Estimates from a network trained on simulations for known or invented materials (not simulated directly).

[ML-r2SCAN meta-GGA] amorphous Al17.6Ti10.9Nb6.7O64.9 (remark: a learned potential made the glass): static dielectric constant = 17